| crystal | space group | functional | bulk modulus B_0 [GPa] |
|---|---|---|---|
| Rh2FeTiSb2 | P-6m2, No. 187 | ML-r2SCAN meta-GGA | 144 |